This document contains no calculations or measurements, only machine-learned estimates of what each named method would give. Some random noise has been added.

ML-HSE06 puts the binding energy (energy released when two neutral defects form a neutral pair) for In0.5Ga0.5As, with In and Ga in alternate (001) planes (the real alloy is mostly random) containing Se substituting for As and Mn occupying one In site as nearest neighbours at 0.64 eV.
[ML-r2SCAN] The best-site segregation energy (interface minus semiconductor interior) for one Sn atom in place of a host Ge atom at the interface between Mo3Ge and Ge(110) (remark: an idealized interface) is 0.1 eV.
The ML-r2SCAN result for the segregation energy of an extra N atom between lattice sites at the interface between LuSi (CrB type) and SiGe(001) (remark: an idealized interface) is -2.2 eV.
In ML-r2SCAN, the relaxed work of adhesion associated with Ni(111)/N-ended Ta2N(-12-11) (ε-Fe2N structure) with C at a dose of 3.9e14 cm^-2 between film and substrate (remark: not checked against measurements) is 3.6 J/m².
Evaluating the minimum segregation energy (interface minus semiconductor interior, at the most favourable site) for the TaSi2 (CrSi2 type)/Ge(110) heterointerface hosting substitutional In on the Ge site (remark: an idealized interface) with ML-r2SCAN gives -0.37 eV.
